These calculated values have been blurred a little, so none is exact.

Approximate HSE06 hybrid DFT predicts the Eb for neutral pair from neutral constituents (positive means attraction) for a defect pair of a Ge-on-Zr substitution and a Hf-on-Zr substitution (Ge_{Zr}–Hf_{Zr}) in monoclinic zirconium oxide (P21/c, #14) to be 0.28 eV.
For a defect pair of an O-on-C substitution and a P-on-Si substitution (O_{C}–P_{Si}) in zinc blende carborundum, we find the approximate HSE06 hybrid DFT Eb for neutral pair from neutral constituents (positive means attraction) to be 0.93 eV.
Going by approximate HSE06 hybrid DFT, the Eb for neutral pair from neutral constituents (positive means attraction) for B on Si's site next to interstitial O in diamond cubic Si (Fd-3m) should be about 0.64 eV.
System: Bi on Ge's site next to Sn on Ge's site in diamond-cubic Ge (Fd-3m); functional: approximate HSE06 hybrid DFT; Eb for neutral pair from neutral constituents (positive means attraction): about -0.1 eV.
For a defect pair of a F-on-O substitution and a F-on-O substitution (F_{O}–F_{O}) in α-beryllia, approximate HSE06 hybrid DFT gives the Eb for neutral pair from neutral constituents (positive means attraction) as about 2.1 eV.
With exchange and correlation described by approximate HSE06 hybrid DFT, the Eb for neutral pair from neutral constituents (positive means attraction) for F on O's site next to Na on Zn's site in wurtzite ZnO (P63mc) (remark: a level of Na_Zn may be missing) is 3.40 eV.
The value we adopt for the approximate HSE06 hybrid DFT Eb for neutral pair from neutral constituents (positive means attraction) of a defect pair of a S-on-P substitution and a vacant P site (S_{P}–Va_{P}) in ZB indium(III) phosphide (remark: the host may rearrange around S_P–v_P(0)) is about 0.9 eV.
With approximate HSE06 hybrid DFT, the Eb for neutral pair from neutral constituents (positive means attraction) for a defect pair of a Hf-on-Ge substitution and H in an interstitial position (Hf_{Ge}–H_{i}) in alpha-quartz germanium oxide is about -0.2 eV.
With the approximate HSE06 hybrid DFT functional, the Eb for neutral pair from neutral constituents (positive means attraction) for N on O's site next to Y on Hf's site in HfO2 (Pca21) works out to 1.41 eV.
At the approximate HSE06 hybrid DFT level, the Eb for neutral pair from neutral constituents (positive means attraction) for a defect pair of a Na-on-Ca substitution and H in an interstitial position (Na_{Ca}–H_{i}) in alpha-calcium difluoride is 5.94 eV.
